# A fitted model's guesses for possibly hypothetical materials

| Crystal | Symmetry | System | Theory | Remark | Result |
|---|---|---|---|---|---|
| NaTaO3/LaxY1−xGaO3 (x = 0.5) on a (001) La0.5Bi0.5AlO3 substrate | - | - | an ML model of a dielectric-dependent hybrid with spin–orbit coupling | this method failed a lab check | valence band offset of the first layer with respect to the second layer -0.18 eV |
| (211)-oriented cubic Ta2Ir6C surface | No. 225 | - | ML-DFT (r2SCAN) | - | γ_surf 2.49 J/m2 |
| Rb3WF8 | Cmc21 | - | ML-r2SCAN+U and HSE06 | - | εs 6.6 |
| InFe2Sb3 | Cc | interstitial Sb | ML-hybrid DFT (HSE06) | further charges may be stable | (0/−1) CTL above the VBM 0.64 eV |
| a-SiO2/(W,Ta)Ox/a-HfO2 (W:Ta = 75:25 in the interlayer) | - | - | ML-DFT (r2SCAN) | a learned potential made the glass; this method failed a lab check; the HfO2 is largely crystalline | Vt shift -0.216 V |
| orthorhombic Ba8B2Ir6Ru5 | No. 25 | - | ML-DFT (r2SCAN) | - | predicted electronic band gap 0.00 eV |
| hexagonal SrGeTi3O9 | No. 188 | nitrogen at the oxygen position (N_O) | ML-DD-RSH-CAM | further charges may be stable | (0/−1) CTL above the VBM 2.91 eV |
| monoclinic Tl2HfI2Br4 | No. 12 | - | ML-r2SCAN+rVV10 | - | conduction-band effective mass 1.36 m₀ |
| monoclinic C5H11MnNO6 | No. 9 | - | ML-r2SCAN+U and HSE06 | - | ε∞ 2.38 |
| cubic Ni21Ga6Se2 | No. 225 | - | ML-DFT (r2SCAN) | - | bare plasma frequency ωpl 2.48 eV |
| (102)-oriented orthorhombic Zr2Ti3Cd12Fe11 surface | No. 47 | - | ML-DFT (r2SCAN) | - | γ_surf 1.29 J/m2 |
| (001)-oriented tetragonal Y2CoTe2 surface | No. 139 | - | ML-r2SCAN+rVV10 | - | work function 4.29 eV |
| monolayer MoSi2N4 on TaN(110) | - | - | ML-r2SCAN+rVV10 | - | work per unit area to rigidly separate the interface 1.15 J/m2 |
| Ir | Im-3m | dilute Al solute | ML-DFT (r2SCAN) | - | enthalpy of solution from the pure element -1.78 eV |
| trigonal CoGa4N5 | No. 156 | nitrogen hopping between interstitial positions, path: the easiest | ML-r2SCAN on a learned potential's paths | - | migration energy barrier 1.50 eV |
| hexagonal Y4CrC2O | No. 187 | - | ML-DFT (r2SCAN) | - | formation energy from the elements -0.99 eV atom⁻¹ |